At the ML-r2SCAN+rVV10 level, P63/mmc Mg(0001) on P4mm BaTiO3(100) (remark: this method failed a lab check) shows a separation work of 1.44 J/m².

According to ML-r2SCAN+rVV10, Ca4Al6O13 (100) on Mo3Te4 (01-12) (remark: this method failed a lab check) has a separation work of 0.56 J/m².

At the ML-r2SCAN+rVV10 level, LiC (101) on Cu2HgGeS4 (001) (remark: this method failed a lab check) shows a separation work of 0.61 J/m².

According to ML-r2SCAN+rVV10, Pm-3n Nb3Ge(110) on P-3m1 AgScSe2(10-10), fit 2 (remark: this method failed a lab check) has a separation work of 2.59 J/m².

According to ML-r2SCAN+rVV10, Ru (0001) on BeSiN2 (100) (remark: this method failed a lab check) has a separation work of 2.82 J/m².

According to ML-r2SCAN+rVV10, InGaP2 (100) [zincblende (110)] on BaSnO3 (110), lattice match 4 (remark: this method failed a lab check) has a separation work of 1.47 J/m².

According to ML-r2SCAN+rVV10, P4/nmm CuMnAs(001) on P63/mmc MnTe(10-12) (remark: this method failed a lab check) has a separation work of 1.71 J/m².

At the ML-r2SCAN+rVV10 level, MnBi (10-10) on As2Te3 (100) (remark: this method failed a lab check) shows a separation work of 0.44 J/m².

At the ML-r2SCAN+rVV10 level, rhombohedral GeTe (11-20) on Nb2O5 (111) (remark: this method failed a lab check) shows a separation work of 0.48 J/m².

At the ML-r2SCAN+rVV10 level, ScAl3N4 (010) [wurtzite (11-20)] on AlPO4 (0001) (remark: this method failed a lab check) shows a separation work of 2.21 J/m².

According to ML-r2SCAN+rVV10, P4132 Mo3Al2C(100) on P63mc AlN(10-10) (remark: this method failed a lab check) has a separation work of 2.76 J/m².

At the ML-r2SCAN+rVV10 level, F-43m ZnS(110) on Pbca ZnAs(001) (remark: this method failed a lab check) shows a separation work of 0.57 J/m².

According to ML-r2SCAN+rVV10, Ta3Al2C (100) on InP (110) (remark: this method failed a lab check) has a separation work of 2.24 J/m².

At the ML-r2SCAN+rVV10 level, Pt2Ge (10-10) on BP (110) (remark: this method failed a lab check) shows a separation work of 2.62 J/m².

At the ML-r2SCAN+rVV10 level, Sr (0001) on SrIn2P2 (0001) (remark: this method failed a lab check) shows a separation work of 1.97 J/m².

According to ML-r2SCAN+rVV10, Nb21S8 (100) on Nb3Al2C (100) (remark: this method failed a lab check) has a separation work of 4.13 J/m².